Properties predicted by machine learning for materials that may not exist

Calculations on NbNi2SnAs (I4mm) with ML-DFT-r2SCAN yield a formation energy of -0.27 eV per atom.
Calculations on UMo2 (Cmcm) with ML-DFT-r2SCAN yield a formation energy of 0.09 eV per atom.
With ML-DFT-HSE06, we obtain for LaMoN3 (R3c) (remark: without LO-TO splitting) a highest zone-center phonon frequency of 963 cm⁻¹.
Calculations on Ni2FeS3 (Cc) with ML-DFT-r2SCAN yield a formation energy of -0.45 eV per atom.
Calculations on BaCu3Pd4F22 (001) (P-1) (from the bulk band edges) with ML-DFT-r2SCAN yield an ionization potential of 7.85 eV.
Calculations on SrN6 (001) covered by Si3Ge (110) [diamond structure (100)] with ML-r2SCAN+rVV10 with HSE06 band edges yield a valence offset (film less substrate) of 2.89 eV.
With ML-r2SCAN+rVV10, we obtain for Y–Ti–Ge–Te glass (31 at.% Y, 23 at.% Ti, 13 at.% Ge and 33 at.% Te) (remark: a learned potential made the glass) a formation energy of -0.85 eV/atom.
Calculations on MnPS (P21/c) with ML-DFT-r2SCAN yield a shear modulus of 86 GPa.
With ML-r2SCANh, we obtain for W24C47F (C2) a predicted band gap of 0.00 eV.
With ML-r2SCAN+rVV10, we obtain for a ZrSe3 (101)/rhombohedral MoS2 (0001) junction (remark: this method failed a lab check) a work of separation of 0.27 J/m².
With ML-DFT-r2SCAN, we obtain for Tl4Y3ScS8 (R-3m) an electronic permittivity by r2SCAN of 6.95.
Calculations on CaGa4ThN6 (Cm) with ML-DFT-PBEsol (remark: without LO-TO splitting) yield a highest zone-center phonon frequency of 712 cm⁻¹.
With ML-r2SCAN with HSE06 band edges, we obtain for interstitial Cs in Cs3Mo2N5 (I41) (remark: further charges may be stable) a transition level above valence band (+1/0) of 2.36 eV.
Calculations on ZnO (11-20) covered by SrCl2 (111) with ML-r2SCAN+rVV10 with HSE06 band edges yield a valence offset (film less substrate) of -0.86 eV.
With ML-r2SCAN+rVV10 with HSE06 band edges, we obtain for the phosphorene monolayer/Bi (01-12) interface (remark: this method failed a lab check) an electron barrier of 0.48 eV.
Calculations on Ag2CdSnS4 (101) (I-42m) (from the bulk band edges) with ML-DFT-r2SCAN yield an ionization potential of 5.80 eV.